Neural-network predictions (not simulated directly)

Within ML-r2SCAN meta-GGA, Sc2Zn2Ag11PtO2 [P-1, no. 2] is found to have an average phonon frequency ⟨ω⟩ of 146 cm⁻¹.

Ba2ZrTiS7 [P2_1, no. 4] was studied in ML-r2SCAN+rVV10, where its average phonon frequency ⟨ω⟩ equals 197 cm⁻¹.

Within ML-r2SCAN+U, ZnNi4O8 [Pmmm, no. 47] is found to have an average phonon frequency ⟨ω⟩ of 417 cm⁻¹.

Within ML-r2SCAN meta-GGA, Lu4Ti2GeO11 [P-6] is found to have an average phonon frequency ⟨ω⟩ of 333 cm⁻¹.

Within ML-r2SCAN+rVV10, CsBiGeS4 [P21] is found to have an average phonon frequency ⟨ω⟩ of 173 cm⁻¹.

sodium germanide [P-43n, no. 218] was studied in ML-r2SCAN meta-GGA, where its average phonon frequency ⟨ω⟩ equals 130 cm⁻¹.

sodium tellurate [Pbcn, no. 60] was studied in ML-r2SCAN meta-GGA, where its average phonon frequency ⟨ω⟩ equals 344 cm⁻¹.

MgSe [P42/mnm] was studied in ML-r2SCAN+rVV10, where its average phonon frequency ⟨ω⟩ equals 190 cm⁻¹.

Within ML-r2SCAN meta-GGA, Al5P [Cmmm, no. 65] is found to have an average phonon frequency ⟨ω⟩ of 228 cm⁻¹.

Sc5Pt9Si7 [P-6, no. 174] was studied in ML-r2SCAN meta-GGA, where its average phonon frequency ⟨ω⟩ equals 200 cm⁻¹.

Within ML-r2SCAN meta-GGA, CaLa2Sb2O7 [R32, no. 155] is found to have an average phonon frequency ⟨ω⟩ of 280 cm⁻¹.

Within ML-r2SCAN meta-GGA, Sr12La3BH12O24 [P63/m] is found to have an average phonon frequency ⟨ω⟩ of 563 cm⁻¹.

Within ML-r2SCAN meta-GGA, AgZn2AlSe4 [P1, no. 1] is found to have an average phonon frequency ⟨ω⟩ of 162 cm⁻¹.

Within ML-r2SCAN meta-GGA, CuZnPtF6 [P4_2nm, no. 102] is found to have an average phonon frequency ⟨ω⟩ of 254 cm⁻¹.

Zr2PNiSb2 [I-42d, no. 122] was studied in ML-r2SCAN meta-GGA, where its average phonon frequency ⟨ω⟩ equals 176 cm⁻¹.

Within ML-r2SCAN+rVV10, MnPSe4 [P-6m2, no. 187] is found to have an average phonon frequency ⟨ω⟩ of 180 cm⁻¹.

Within ML-r2SCAN+U, Ba8Ti4FeSiO21 [I-4m2] is found to have an average phonon frequency ⟨ω⟩ of 305 cm⁻¹.

Within ML-r2SCAN+rVV10, WS2F2 [P2_1/m, no. 11] is found to have an average phonon frequency ⟨ω⟩ of 277 cm⁻¹.

Within ML-r2SCAN meta-GGA, Sc9Si3Sn2GeS3 [Immm] is found to have an average phonon frequency ⟨ω⟩ of 208 cm⁻¹.

Within ML-r2SCAN+U, FeSnTeO6 [P-31c, no. 163] is found to have an average phonon frequency ⟨ω⟩ of 379 cm⁻¹.

Within ML-r2SCAN+rVV10, Cs3Nb2I9 [P6_3/mmc, no. 194] is found to have an average phonon frequency ⟨ω⟩ of 84 cm⁻¹.

La4N2Se2O [C2/m, no. 12] was studied in ML-r2SCAN+rVV10, where its average phonon frequency ⟨ω⟩ equals 208 cm⁻¹.

Within ML-r2SCAN+rVV10, Y2Ag2S3Se [Cm] is found to have an average phonon frequency ⟨ω⟩ of 154 cm⁻¹.

SnTeS4 [P2/c, no. 13] was studied in ML-r2SCAN+rVV10, where its average phonon frequency ⟨ω⟩ equals 185 cm⁻¹.

Within ML-r2SCAN+U, KGe2V3O9 [P6_3/mmc, no. 194] is found to have an average phonon frequency ⟨ω⟩ of 384 cm⁻¹.

Within ML-r2SCAN meta-GGA, W5Re3 [P-4m2] is found to have an average phonon frequency ⟨ω⟩ of 152 cm⁻¹.

Within ML-r2SCAN+U, Co2Ti3O8 [C2/m, no. 12] is found to have an average phonon frequency ⟨ω⟩ of 371 cm⁻¹.

Within ML-r2SCAN+rVV10, BaSrBeSb2 [Cmc21] is found to have an average phonon frequency ⟨ω⟩ of 146 cm⁻¹.

Within ML-r2SCAN+rVV10, Nd6Te4WS7 [I4/mmm, no. 139] is found to have an average phonon frequency ⟨ω⟩ of 157 cm⁻¹.

Cs2Li2SiS4 [P-1, no. 2] was studied in ML-r2SCAN meta-GGA, where its average phonon frequency ⟨ω⟩ equals 225 cm⁻¹.

AlCdSe3 [P2_1/m, no. 11] was studied in ML-r2SCAN+rVV10, where its average phonon frequency ⟨ω⟩ equals 157 cm⁻¹.

Within ML-r2SCAN meta-GGA, Eu5B5Se6S9 [C2/m] is found to have an average phonon frequency ⟨ω⟩ of 259 cm⁻¹.